CrThSnO6 [P42nm]
functional: ML-r2SCAN+U
largest phonon band gap: 20 cm^-1

ordered Ba0.2Sr0.8O [Immm]
functional: ML-r2SCAN+rVV10
largest phonon band gap: 2 cm^-1

Bi2BaMnO6 [R3]
functional: ML-r2SCAN+U
largest phonon band gap: 24 cm^-1

BaFeScO4 [C2]
functional: ML-r2SCAN
largest phonon band gap: 17 cm^-1

Sr2Cu(HTeO3)2(TeO3)2 [P-1]
functional: ML-r2SCAN
largest phonon band gap: 2354 cm^-1

Pt3B [Pnma]
functional: ML-r2SCAN
largest phonon band gap: 180 cm^-1

CuSbF5 [P-1]
functional: ML-r2SCAN+U
largest phonon band gap: 15 cm^-1

In3LaO6 [R-3]
functional: ML-r2SCAN
largest phonon band gap: 15 cm^-1

Ba3TiO5 [P21]
functional: ML-r2SCAN
largest phonon band gap: 151 cm^-1

Gd2Sn2O7 [Fd-3m]
functional: ML-r2SCAN
largest phonon band gap: 30 cm^-1

CH4O2N2 [P212121]
functional: ML-r2SCAN
largest phonon band gap: 1315 cm^-1

C3O6N8 [P21212]
functional: ML-r2SCAN
largest phonon band gap: 560 cm^-1